{"compound": "BaCa5Te6", "space_group": "C2/m", "system": "Te interstitial (Te_i)", "method": "ML-HSE06 hybrid DFT", "remark": "further charges may be stable", "transition level ε(1+/0) measured from the VBM [eV]": 0.20}